These calculated values have been blurred a little, so none is exact

crystal; space group; system; functional; remark; result
hcp titanium; -; diffusion of the Mg_{Ti}-Vac_{Ti} complex; approximate DFT (r2SCAN); -; (0 0 1) in-plane migration barrier 0.64 eV
zinc-blende ZnSe; -; Cr interstitial migration, charge state +1, unpaired electrons: 5; approximate hybrid DFT (HSE06); -; barrier to long-range migration in three dimensions 0.84 eV
orthorhombic disilicon dinitride oxide; -; diffusion of the C_{N}-Vac_{N} complex, charge state 0; approximate DFT (r2SCAN); -; migration energy barrier along the [0 0 1] direction 5.36 eV
SnO; P4/nmm; Al migration by the interstitial mechanism, tetragonal, charge +3; approximate DFT (r2SCAN); The lowest form's or the saddle's largest moves, in the smaller cell and then in HSE06, add up to over 0.8 Å, so HSE06's value is less sure; (0 0 1) in-plane migration barrier 2.03 eV
tetragonal zirconium(IV) oxide; -; diffusion of the La_{Zr}-Vac_{Zr} complex, charge state -5; approximate DFT (r2SCAN); "r2SCAN's barrier changed by -3.96 eV from the smaller supercell to the larger, so it may not be converged in the cell's size; With this defect the whole of the smaller supercell can distort from the tetragonal structure, and fall in r2SCAN by 1.0 eV; The lowest form's or the saddle's largest moves, in the smaller cell and then in HSE06, add up to over 0.8 Å, so HSE06's value is less sure"; barrier to long-range migration in three dimensions 3.05 eV
BAs; F-43m; Cl migration by the interstitial mechanism, zinc-blende, charge -1; approximate hybrid DFT (HSE06); -; barrier to long-range migration in three dimensions 1.52 eV
bixbyite scandium sesquioxide; -; diffusion of the B_{Sc}-Vac_{Sc} complex, charge state -3; approximate hybrid DFT (HSE06); -; barrier to long-range migration in three dimensions 3.02 eV
ordered ferroelectric Hf₀.₅Zr₀.₅O₂; -; As interstitial migration, charge state +5; approximate DFT (r2SCAN); -; migration energy barrier along the [1 0 0] direction 2.42 eV
zinc-blende cadmium(II) telluride; -; diffusion of the P_{Te}-Vac_{Te} complex, charge state +1; approximate DFT (r2SCAN); -; barrier to long-range migration in three dimensions 1.68 eV
tetragonal strontium titanium trioxide; -; Sb interstitial migration, charge state +3; approximate DFT (r2SCAN); At the highest saddle the closed shell isn't the lowest electronic state; barrier to long-range migration in three dimensions 2.3 eV
zinc-blende indium monophosphide; -; Al interstitial migration, charge state +1; approximate hybrid DFT (HSE06); -; barrier to long-range migration in three dimensions 0.52 eV
3C-carborundum; -; diffusion of the Sb_{Si}-Vac_{Si} complex, charge state +1, unpaired electrons: 2; approximate DFT (r2SCAN); -; barrier to long-range migration in three dimensions 5.44 eV
rutile tin(IV) oxide; -; Ag interstitial migration, charge state +1; approximate DFT (r2SCAN); -; migration energy barrier along the [0 0 1] direction 0.11 eV
bixbyite yttrium sesquioxide; -; diffusion of the Be_{Y}-Vac_{Y} complex, charge state -4; approximate hybrid DFT (HSE06); The guest and the vacancy have formal charges of one sign, so they may repel, and be kept together only by the definition; barrier to long-range migration in three dimensions 2.78 eV
zinc-blende aluminium arsenide; -; F interstitial migration, charge state -1; approximate DFT (r2SCAN); -; barrier to long-range migration in three dimensions 1.3 eV
diamond-cubic carbon; -; vanadium interstitial migration, charge state 0, unpaired electrons: 1; approximate hybrid DFT (HSE06); -; barrier to long-range migration in three dimensions 2.24 eV
fcc copper; -; diffusion of the Co_{Cu}-Vac_{Cu} complex; approximate DFT (r2SCAN); -; barrier to long-range migration in three dimensions 0.46 eV
GaSb; F-43m; Mn migration by the interstitial mechanism, zinc-blende, charge +1, unpaired electrons: 4; approximate DFT (r2SCAN); -; barrier to long-range migration in three dimensions 0.05 eV
Ga2O3; C2/m; K migration by the interstitial mechanism, β-phase, charge +1; approximate DFT (r2SCAN); -; migration energy barrier along the [0 1 0] direction 0.02 eV
orthorhombic yttrium(III) fluoride; -; Si interstitial migration, charge state +4; approximate DFT (r2SCAN); 1 of the search's elastic bands or relaxations gave no result, which could hide a lower path; migration energy barrier along the [0 1 0] direction 2.57 eV
fcc metallic silver; -; diffusion of the Ta_{Ag}-Vac_{Ag} complex; approximate DFT (r2SCAN); The lowest form has the vacancy as far from the guest as the definition allows, so they may repel, and be kept together only by the definition; barrier to long-range migration in three dimensions 1.44 eV
wurtzite aluminium nitride; -; Li interstitial migration, charge state +1; approximate DFT (r2SCAN); -; migration energy barrier along the [0 0 1] direction 1.26 eV
monoclinic hafnium(IV) oxide; -; H interstitial migration, charge state +1; approximate DFT (r2SCAN); -; (1 0 0) in-plane migration barrier 0.3 eV
zircon-type ZrSiO₄; -; La interstitial migration, charge state +3; approximate DFT (r2SCAN); In r2SCAN a form with the displaced host atom further from the guest, or the host further rearranged, lies up to 0.2 eV below the lowest compact form; migration energy barrier along the [0 0 1] direction 1.59 eV